crystal; symmetry; system; functional; remark; result
LiAg₅Br₂Cl₄; #38; -; ML-r2SCAN+rVV10; -; hole effective mass 1.33 m_e
cubic LaCd(111)/palmierite-type Ba₃P₂O₈(0001) Schottky contact, lattice match 2; -; -; ML-r2SCAN+rVV10 with HSE06 band edges; this method failed a lab check; electron barrier height 1.68 eV
BiMoO4; Pna21; (110) surface, from the bulk band edges; ML-HSE06 hybrid DFT; -; ionization potential (IP) 5.18 eV
hexagonal Pd₂Si(0001)/orthorhombic PdP₂O₆(010) Schottky contact; -; -; ML-r2SCAN+rVV10 with HSE06 band edges; this method failed a lab check; electron barrier height 2.04 eV
monolayer TiS3 on 1T-TaSe2; -; -; ML-r2SCAN+rVV10 with HSE06 band edges; this method failed a lab check; electron barrier height 0.45 eV
V₄MoCr₅(112) surface; #123; -; ML-RPBE; -; Ead of C using RPBE 0.78 eV
La3CoO6; Pna21; -; ML-r2SCAN+U; -; hole effective mass 15.0 m_e
Sr2TaSb7P3; I-4m2; -; ML-r2SCAN meta-GGA; -; estimated band gap 0.00 eV